Machine-learning estimates, not calculations

Formula	Functional	Remark	Result
zinc(0001) (P6₃/mmc)/yttrium monosilicide (001) (Cmcm)	ML-r²SCAN+rVV10	-	interface separation energy 1.7 J/m^2
Pt₃Si(110) (C2/m)/scandium diboride (101̄1) (P6/mmm)	ML-r²SCAN+rVV10	-	interface separation energy 3.6 J/m^2
Pbcn W2C(101) on Pm-3n V3Sb(111)	ML-r²SCAN+rVV10	-	interface separation energy 5.4 J/m^2
LiPd(101̄1) (P6̄m2)/LaGa₂(0001) (P6/mmm)	ML-r²SCAN+rVV10	-	interface separation energy 2.4 J/m^2
P4/mmm TiAl(110) on P-4m2 Si3Ge(112) [diamond structure (110)]	ML-r²SCAN+rVV10	this method failed a lab check: work of separation	interface separation energy 2.7 J/m^2
triiron aluminide (100) (Fm3̄m)/zinc indium selenide (100) (I4̄)	ML-r²SCAN+rVV10	this method failed a lab check: work of separation	interface separation energy 1.7 J/m^2
P-3m1 MgI2(0001) on Pca21 HfO2(100)	ML-r²SCAN+rVV10	-	interface separation energy 0.3 J/m^2
Im-3m V(100) on Im-3m Cr(111)	ML-r²SCAN+rVV10	-	interface separation energy 4.1 J/m^2
Ru₅Si₃(110) (Pbam)/copper(I) sulfide (100) (P4₃2₁2)	ML-r²SCAN+rVV10	this method failed a lab check: work of separation	interface separation energy 2.3 J/m^2
TaNi₂(110) (I4/mmm)/aluminum phosphide (111)A (F4̄3m)	ML-r²SCAN+rVV10	this method failed a lab check: work of separation	interface separation energy 3.1 J/m^2
titanium trialuminide (101) (I4/mmm)/BaAg₅(0001) (P6/mmm)	ML-r²SCAN+rVV10	-	interface separation energy 2.3 J/m^2
YPd₃(100) (Pm3̄m)/molybdenum phosphide (101̄0) (P6̄m2)	ML-r²SCAN+rVV10	-	interface separation energy 3.3 J/m^2
P4/mmm TiAl(001) on Cmc21 Bi2GeO5(110)	ML-r²SCAN+rVV10	this method failed a lab check: work of separation	interface separation energy 3.5 J/m^2
Fm-3m Rh2P(111) on C2/m TaAs2(20-1)	ML-r²SCAN+rVV10	-	interface separation energy 2.3 J/m^2
P6/mmm LaGa2(10-12) on F-43m NbRuSb(100)	ML-r²SCAN+rVV10	this method failed a lab check: work of separation	interface separation energy 2.4 J/m^2
cobalt(111) (Fm3̄m)/dimolybdenum nitride (100) (I4₁/amd)	ML-r²SCAN+rVV10	-	interface separation energy 3.8 J/m^2
molybdenum(110)/bismuth oxychloride (001) (matlockite type) stack	ML-r²SCAN+rVV10	this method failed a lab check: a work of adhesion's change between two substrates	work of interfacial separation per unit area 0.8 J/m^2
tungsten carbide (112̄0) (P6̄m2)/sodium nitrate (0001) (R3̄c)	ML-r²SCAN+rVV10	this method failed a lab check: work of separation	interface separation energy 3 J/m^2
beryllium(0001)/indium oxide (110) (bixbyite structure) stack	ML-r²SCAN+rVV10	this method failed a lab check: a work of adhesion's change between two substrates	work of interfacial separation per unit area 2.6 J/m^2
erbium antimonide (100) (Fm3̄m)/Zr₅Te₆(101̄1) (P3̄m1)	ML-r²SCAN+rVV10	-	interface separation energy 0.7 J/m^2
tantalum digermanide (0001) (P6₂22)/titanium nitride (100) (Fm3̄m)	ML-r²SCAN+rVV10	-	interface separation energy 1.9 J/m^2
V₃S(110) (I4̄2m)/lanthanum oxyorthosilicate (010) (P2₁/c)	ML-r²SCAN+rVV10	this method failed a lab check: work of separation	interface separation energy 1.5 J/m^2
molybdenum dioxide (100) (P2₁/c)/Sr₄As₂O(101) (I4/mmm)	ML-r²SCAN+rVV10	this method failed a lab check: work of separation	interface separation energy 1.5 J/m^2
niobium(110)/CoO-terminated PtCoO₂(011̄1) (delafossite type) stack	ML-r²SCAN+rVV10	this method has passed no lab check, and failed one on pairs that react	work of interfacial separation per unit area 4 J/m^2